Estimated by a model fitted to DFT

Formula  Method  Remark  W_sep [J m⁻²]
orthorhombic BaCl₂ (001) covered by hexagonal Nb₅N₆ (0001)  ML-estimated r2SCAN+rVV10  this method failed a lab check: work of separation  0.98